Predictions of a model fitted to DFT for possibly hypothetical materials (not calculations).

## Ca2N6PaY3 (C2/m, no. 12)
ML-r2SCAN + SOC results
valence-band spin-splitting constant: 0.0000 eV Å